At the ML-r2SCAN with HSE06 band edges level, the point defect V_F in Cd2BiO3F (C2/c, no. 15) (remark: further charges may be stable) shows a (-/0) CTL above the VBM of 2.9 eV. According to ML-HSE06 with spin–orbit coupling, AlAs0.875Sb0.125/In0.0625Al0.8125Ga0.125As on GaAs(001) (remark: this method failed a lab check) has a valence-band offset (first layer minus the second layer) of 0.2 eV. At the ML-r²SCAN level, the (114) surface of La2Al4P3 (I-4m2) shows a vacuum work function of 3.7 eV. At the ML-r²SCAN level, amorphous Si62Ta38 oxynitride with 18% N (remark: a learned potential made the glass) shows a predicted energy gap including band tails of 2.7 eV.